Surrogate-model predictions

Li (110) on N-ended ε-TaN-type TaN (11−21) by surrogate r²SCAN+rVV10 (remark: this method has passed no lab check, and failed one on pairs that react) -> work of separation 2.55 J m⁻²